Estimates for ideal, clean interfaces

ML-predicted r2SCAN+rVV10 predicts that the LaCd(110)/Cu3VS4(110) interface (remark: this method failed a lab check: work of separation) has a work of separation per unit area of 1.87 J/m^2.